Neural-network predictions for materials that may not exist

[ML-r2SCAN] Ca4PtAl in P4/mmm: free-carrier plasma frequency = 3.4 eV
[ML-r2SCAN] tetragonal Y2ZnIr4Ge3 in P-4m2, #115: free-carrier plasma frequency = 3.8 eV
[ML-r2SCAN] orthorhombic YFe2BC in Cmcm, #63: free-carrier plasma frequency = 2.4 eV
[ML-r2SCAN] monoclinic CrFe7Ni48Mo16 in Pm, #6: free-carrier plasma frequency = 2.1 eV
[ML-r2SCAN+rVV10] monoclinic Ba2Sr2CaIn2Bi14 in Cm, #8: free-carrier plasma frequency = 2.9 eV
[ML-r2SCAN, from the Fermi surface] tetragonal Sc2Ra in P4/nmm, #129: direction-averaged plasma frequency = 2.0 eV
[ML-r2SCAN] hexagonal Ti6AgSn in P-6m2, #187: free-carrier plasma frequency = 1.8 eV
[ML-r2SCAN] Sr2NiPt3Sn4 in P-4m2: free-carrier plasma frequency = 4.5 eV
[ML-r2SCAN, from the Fermi surface] hexagonal Nb12N13 in P6_3/m, #176: direction-averaged plasma frequency = 2.3 eV
[ML-r2SCAN] monoclinic ScPtP in Cm, #8: free-carrier plasma frequency = 1.4 eV
[ML-r2SCAN] monoclinic Ba4Fe3AgPdRh in Cm, #8: free-carrier plasma frequency = 1.6 eV
[ML-r2SCAN] tetragonal Ca2PtZn3Al4 in P-4m2, #115: free-carrier plasma frequency = 5.7 eV